{"compound": "monoclinic Br8 Mg3 Na2", "space_group": "C2/m", "method": "ML-r²SCAN+rVV10", "predicted band gap [eV]": 4.9}